Machine-learning estimates, not calculations

According to ML-HSE06, the In_Zr substitutional defect directly beside Mg occupying one Zr site in monoclinic ZrO2 (remark: shallow levels aren't counted) has a ε(0/-1) referenced to the valence band edge of 1.01 eV.
According to ML-HSE06, substitutional Ti on the Al site paired with Ta at a site normally held by Al at nearest-neighbour distance in wurtzite AlN (remark: shallow levels aren't counted) has a transition level above valence band (+1/0) of 4.15 eV.
According to ML-HSE06, an interstitial vanadium atom next to a vacancy on the oxygen sublattice in theta-aluminium oxide (remark: shallow levels aren't counted) has an ε(+/2+) − Ev of 3.29 eV.
According to ML-estimated HSE06, a complex of a Be_Si substitution and Ga on the O site in α-quartz SiO2 (remark: shallow levels aren't counted) has a transition level above valence band (+4/+3) of 0.12 eV.
At the ML-predicted HSE06 level, P at a site normally held by Se and Mn on the W sublattice on neighbouring sites in 2H-WSe2 [P63/mmc] (remark: shallow levels aren't counted) shows a 0/-1 thermodynamic level (from VBM) of 1.1 eV.
At the ML-HSE06 level, an interstitial Li atom paired with the C vacancy at nearest-neighbour distance in 4H-SiC [P63mc] (remark: shallow levels aren't counted) shows a location of ε(+2/+1) above the valence band edge of 1.06 eV.
At the ML-HSE06 level, interstitial O beside an extra, interstitial Co atom in diamond cubic Si [Fd-3m] (remark: shallow levels aren't counted) shows a +1/0 thermodynamic level (from VBM) of 1.11 eV.
According to ML-estimated HSE06, the 1NN complex of Mg on the Ga sublattice with the Ga monovacancy in wurtzite GaN [P63mc] (remark: shallow levels aren't counted) has a -3/-4 charge-state transition energy above the VBM of 2.92 eV.